Estimates from a network trained on simulations for materials that may not exist (not first-principles results).

ML-r²SCAN run on Hg2TaO5H in P-1, triclinic finished: phonon free energy at 200 K = 66.0 meV per atom
ML-r²SCAN run on Al4PtCoSr2 in Amm2, orthorhombic finished: DOS(EF) = 0.499 per eV per atom
ML-r2SCAN+U shifted to the HSE06 gap run on Ni4BaHO7 in P1, triclinic finished: η_max of an ideal 0.5 μm thick solar cell (direct transitions only) = 21.5 %
ML-r²SCAN run on Au6Ir2Ni3Ba6 in Imm2, orthorhombic finished: ε2^inter(3 eV) = 10.0
ML-r2SCAN+rVV10 run on amorphous SiC (atomic ratio Si:C = 73:27, ρ = 2.454 g/cm³) (remark: a learned potential made the glass) finished: avg. bond length = 2.136 Å
ML-r²SCAN run on Ni2Cu3Sn in P4/mmm, tetragonal finished: ħω_p,min = 4.75 eV
ML-HSE run on TlHgAs3S6 in P21/c finished: predicted SOC-corrected minimum direct gap = 2.44 eV
ML-r²SCAN run on InMn2IrBa in P4/mmm, tetragonal finished: reflectance at 650 nm = 42.5 %
ML-r²SCAN run on Ca3TeO6 in R3 finished: maximum e31,f = 0.48 C/m²
ML-r2SCAN and r2SCAN+rVV10 run on Na3LaI6 in P42/m finished: phonon contribution to the static permittivity = 4.7
ML-r2SCAN+rVV10 run on AuBa3 in Cmcm, orthorhombic finished: formation enthalpy with spin-orbit coupling = -0.42 eV per atom
ML-r²SCAN run on Li2ZrO3 in C2/c finished: highest infrared-active longitudinal optical mode frequency = 750 cm^-1
ML-r²SCAN run on Mo3V2Ta in P4/mmm, tetragonal finished: formation enthalpy with spin-orbit coupling = -0.12 eV per atom
ML-r2SCAN+rVV10 run on NpSr2Cs2Se6 in C2/m, monoclinic finished: energy offset ΔE to the next same-spin valence band = 0.042 eV
ML-r2SCAN with HSE06's shift run on amorphous Zn44Sn43Zr13 oxide (remark: a learned potential made the glass; this method failed a lab check) finished: refractive index n at λ = 633 nm = 2.065
ML-r2SCAN shifted to the HSE06 gap run on PbFCl-type neodymium oxychloride finished: refractive index for 589 nm light polarised parallel to the c-axis = 1.98